# Approximate values from a learned model for known or invented materials (not calculations)

According to ML-DFT (PBEsol), tetragonal Cu3 Pd1 Sb2(100) [P-4m2, no. 115] has a work function φ of 4.70 eV.
At the ML-r2SCAN meta-GGA level, Bi2SiS5 [P-1] shows a predicted band gap Eg of 1.79 eV.